Estimated by a model fitted to DFT

Within surrogate r2SCAN+rVV10, Ti(0001) on Si-ended La2SiO5(010) (X1 oxyorthosilicate structure) (remark: this method failed a lab check: a work of adhesion's change between two substrates) is found to have a work of separation of 1.72 J/m².